Approximate values from a learned model for possibly hypothetical materials (not calculations):

We ran ML-r²SCAN with HSE06 band edges on a native O interstitial in iridium sesquioxide (space group Pbcn) (remark: further charges may be stable) and found that its transition level above valence band (+1/0) is 0.53 eV.
We ran ML-DD-RSH-CAM on O-site C in P4ON6 (space group Pnnm) (remark: further charges may be stable) and found that its transition level above valence band (+1/0) is 1.30 eV.